These calculated values have been blurred a little, so none is exact

With approximate HSE06, we obtain for the v_Si–Sc_Si pair in 4H-SiC (remark: Sc_Si–v_Si(-2) can rearrange into a lower defect; Sc_Si–v_Si(-3) can rearrange into a lower defect; Sc_Si–v_Si can rearrange into a lower defect) a (2-/3-) defect level below the bottom of the conduction band of 0.25 eV.